Machine-learning estimates, not calculations

Crystal, Method, Work of separation [J/m²]
Nb4N5(100) grown on Mo2B(101), surrogate r²SCAN+rVV10, 3.22